Surrogate-model predictions

Mg(0001) on BaO(001) (rock salt structure) by surrogate r2SCAN+rVV10 (remark: this method failed a lab check: a work of adhesion's change between two substrates) => work of separation 0.63 J/m²
orthorhombic GeF2 (100)/tetragonal PtS (112) by surrogate r2SCAN+rVV10 => work of separation 1 J/m²
tetragonal Sn (100)/cubic BaNbO3 (110) by surrogate r2SCAN+rVV10 => work of separation 0.94 J/m²
cubic BaTe (100)/tetragonal AgIn5Se8 (001) by surrogate r2SCAN+rVV10 => work of separation 0.44 J/m²
P42/mnm V8N(100) on F-43m ZnTe(110) by surrogate r2SCAN+rVV10 (remark: this method failed a lab check: work of separation) => work of separation 2.37 J/m²
hexagonal Ti2AlC (0001)/tetragonal AgAlSe2 (103) by surrogate r2SCAN+rVV10 (remark: this method failed a lab check: work of separation) => work of separation 2.9 J/m²
Pm-3m Ba3SnO(110) on R-3c LaAlO3(10-14) by surrogate r2SCAN+rVV10 (remark: this method failed a lab check: work of separation) => work of separation 0.85 J/m²
tetragonal Fe2B (101)/tetragonal Ta2Se (001) by surrogate r2SCAN+rVV10 => work of separation 0.98 J/m²
tetragonal Pd4Se (001)/cubic Al (100) by surrogate r2SCAN+rVV10 => work of separation 4.29 J/m²
orthorhombic TiSi (001)/monoclinic TaSb2 (20-1) by surrogate r2SCAN+rVV10 => work of separation 1.57 J/m²
orthorhombic Zr3AlN (001)/tetragonal Ba2CaWO6 (112) by surrogate r2SCAN+rVV10 (remark: this method failed a lab check: work of separation) => work of separation 1.96 J/m²
cubic ScPt (110)/orthorhombic Hf3AlN (001) by surrogate r2SCAN+rVV10 => work of separation 2.87 J/m²
W (100) [Im-3m]/tetragonal FeNi (001) by surrogate r2SCAN+rVV10 => work of separation 5.15 J/m²
cubic Co2FeAl (110)/cubic CoS2 (100) by surrogate r2SCAN+rVV10 => work of separation 2.43 J/m²
cubic PdAs2 (100)/cubic CsPbBr3 (100) by surrogate r2SCAN+rVV10 (remark: this method failed a lab check: work of separation) => work of separation 0.49 J/m²
hexagonal Cr2AlC (0001)/orthorhombic TiSi (001) by surrogate r2SCAN+rVV10 => work of separation 4.26 J/m²
Pm-3m MgAu(111) on P21/m PbTi3O7(001) by surrogate r2SCAN+rVV10 (remark: this method failed a lab check: work of separation) => work of separation 1.46 J/m²
P42/mnm GeO2(101) on P63/mmc Na3As(0001) by surrogate r2SCAN+rVV10 => work of separation 1.07 J/m²
Immm Nb3B4(001) on Cmcm HfSi2(010) by surrogate r2SCAN+rVV10 => work of separation 4.27 J/m²
Fm-3m SrF2(111) on Fm-3m Cs2PtCl6(111) by surrogate r2SCAN+rVV10 => work of separation 0.29 J/m²
Cmcm TaB(010) on R-3 MgPSe3(0001) by surrogate r2SCAN+rVV10 (remark: this method failed a lab check: work of separation) => work of separation 3.03 J/m²
orthorhombic YSi (001)/hexagonal MgB2 (10-11) by surrogate r2SCAN+rVV10 => work of separation 1.87 J/m²
P4/nmm LaOF(100) on P-43m Cu3TaTe4(100) by surrogate r2SCAN+rVV10 => work of separation 0.77 J/m²
tetragonal CoPt (100)/tetragonal CuInTe2 (110) by surrogate r2SCAN+rVV10 (remark: this method failed a lab check: work of separation) => work of separation 2.05 J/m²